Output of a DFT surrogate for real and hypothetical materials.

When amorphous Ta<sub>0.5</sub>Mg<sub>0.31</sub>Si<sub>0.19</sub>O<sub>x</sub> is calculated with ML-r²SCAN+rVV10 (remark: a learned potential made the glass), the density is 5.90 g/cm³.

When rhombohedral AgScO<sub>2</sub>(01-12)/cubic MgSe(100) is calculated with ML-r²SCAN+rVV10 (remark: this method failed a lab check), the work of separation is 0.77 J/m².

When body-centered tetragonal In(110)/cubic ZnGa<sub>2</sub>O<sub>4</sub>(110) is calculated with ML-r²SCAN+rVV10 (remark: this method failed a lab check), the work of separation is 1.11 J/m².

We ran ML-r²SCAN+rVV10 on In<sub>4</sub>Y<sub>6</sub>Te<sub>12</sub>S<sub>3</sub> in Pnma, no. 62 and found that its static dielectric constant is 18.2.